Estimates, from a fitted model

# ML-estimated average atomic volume [Å³]; ML-estimated melting temperature [kelvin]
Ce0.9Sm0.1Ir5: 17.28 2315
SiH6C2NF5: 9.97 289
LaNi₄Si₄: 14.43 1642
Bi₆Pd₇: 21.2 972
Na₄Bi₂P₃O₁₂ (C2/c): 13.15 1175
Ba₄Tc₂NiO₁₂: 13.80 1652
ZnNiPtSe₄: 19.33 1081
Sm₃Cu₆Ga₂: 17.98 1103
Gd₂Mo₄O₁₁: 12.42 1823
ZrNi2S4: 16.87 1452
AsLaO₂Si: 17.84 1716
BaCe0.03Gd1.97Mn2O7: 12.93 2061
Ca4TiGaH9Cl5: 15.66 854
Ba₃PBSe₇: 28.8 1226
SmInPd₂: 19.92 1580
CaH₁₄SeO₁₁: 9.48 525